## Mo(110)/ThO2(110) interface
ML-r²SCAN+rVV10 results
remark: this method failed a lab check
ideal work of separation: 1.43 J m-2

## Pb(001)/Y2Si2O7(110) interface
ML-r²SCAN+rVV10 results
remark: this method failed a lab check
ideal work of separation: 0.42 J m-2

## W(110) on PbO(001) (litharge structure)
ML-r²SCAN+rVV10 results
remark: this method failed a lab check
ideal work of separation: 1.06 J m-2

## In(101)/N-terminated MoN(11−20) interface
ML-r²SCAN+rVV10 results
remark: this method failed a lab check
ideal work of separation: 0.84 J m-2

## Au(001)/B2O3(01−11) interface
ML-r²SCAN+rVV10 results
remark: this method failed a lab check
ideal work of separation: 0.34 J m-2

## V(110)/Sr-terminated SrZrO3(010) interface
ML-r²SCAN+rVV10 results
remark: this method failed a lab check
ideal work of separation: 1.46 J m-2

## Cd(0001)/Mo2C(111) interface
ML-r²SCAN+rVV10 results
remark: this method failed a lab check
ideal work of separation: 2.27 J m-2

## NiAl(110)/Sr-terminated SrHfO3(101) interface
ML-r²SCAN+rVV10 results
remark: this method failed a lab check
ideal work of separation: 1.33 J m-2

## Ba(110)/B-terminated Mo2B(001) interface
ML-r²SCAN+rVV10 results
remark: this method failed a lab check
ideal work of separation: 2.09 J m-2

## Au(001)/ZnWO4(010) interface
ML-r²SCAN+rVV10 results
remark: this method failed a lab check
ideal work of separation: 0.62 J m-2

## Pd(111) on B-ended ZrB2(0001) (aluminium diboride structure)
ML-r²SCAN+rVV10 results
remark: this method failed a lab check
ideal work of separation: 4.74 J m-2

## Rh(111)/Hf-terminated SrHfO3(010) interface
ML-r²SCAN+rVV10 results
remark: this method failed a lab check
ideal work of separation: 1.61 J m-2

## Ag(111)/CaWO4(001) interface
ML-r²SCAN+rVV10 results
remark: this method failed a lab check
ideal work of separation: 0.45 J m-2

## Fe(110) on WC-ended W2C(110) (ζ-Fe2N structure)
ML-r²SCAN+rVV10 results
remark: this method failed a lab check
ideal work of separation: 4.54 J m-2

## W(110)/Y-terminated YB2(11−21) interface
ML-r²SCAN+rVV10 results
remark: this method failed a lab check
ideal work of separation: 3.15 J m-2

## Ag(001)/β-gallia-type Ga2O3(010) interface
ML-r²SCAN+rVV10 results
remark: this method failed a lab check
ideal work of separation: 1.28 J m-2

## Ag(001)/SrMoO4(001) interface
ML-r²SCAN+rVV10 results
remark: this method failed a lab check
ideal work of separation: 0.52 J m-2

## Mg(0001)/NaF(001) interface
ML-r²SCAN+rVV10 results
remark: this method failed a lab check
ideal work of separation: 0.23 J m-2

## Rh(111)/Hf-terminated HfB2(0001) interface
ML-r²SCAN+rVV10 results
remark: this method failed a lab check
ideal work of separation: 6.14 J m-2

## Mo(110)/MgAl2O4(001) interface
ML-r²SCAN+rVV10 results
remark: this method failed a lab check
ideal work of separation: 1.01 J m-2

## Ni(111)/AlF3(11−20) interface
ML-r²SCAN+rVV10 results
remark: this method failed a lab check
ideal work of separation: 0.32 J m-2

## In(101) on LaInO3(010) (orthorhombic perovskite structure)
ML-r²SCAN+rVV10 results
remark: this method failed a lab check
ideal work of separation: 1.86 J m-2

## Zn(0001)/NiGe(011) interface
ML-r²SCAN+rVV10 results
remark: this method failed a lab check
ideal work of separation: 1.55 J m-2

## Rh(111)/VN(001) interface
ML-r²SCAN+rVV10 results
remark: this method failed a lab check
ideal work of separation: 2.73 J m-2